Product: Rb3Er2I9 [P63/mmc]
ML-estimated lattice parameter: 8.5 Å
-- ML-estimated lattice parameter of Pm-3m Pd0.95Au0.05Co is 2.966 angstroms